At the ML-r²SCAN+rVV10 level, Re(0001) on Ti2N(101) (anti-rutile structure) (remark: this method failed a lab check) shows a work of separation of 3.71 J/m².